Rough figures, taken from calculations and perturbed at random

## monoclinic HfO2, diffusion of interstitial Si, charge state +4
approximate r2SCAN results
migration barrier (within the (1 0 0) plane): 2.71 eV

## monoclinic ZrO2, (Hf_Zr–O_i) defect complex
approximate HSE06 results
binding energy (positive if they attract) (Hf_Zr(0) + O_i(0) → Hf_Zr–O_i(0)): -0.25 eV

## 4H-SiC, (Be_Si–Ti_Si) defect complex
approximate HSE06 results
transition level above valence band (0/-1): 0.42 eV

## corundum Al2O3, diffusion of interstitial S, charge state -2
approximate HSE06 results
migration barrier (in all three dimensions): 2.29 eV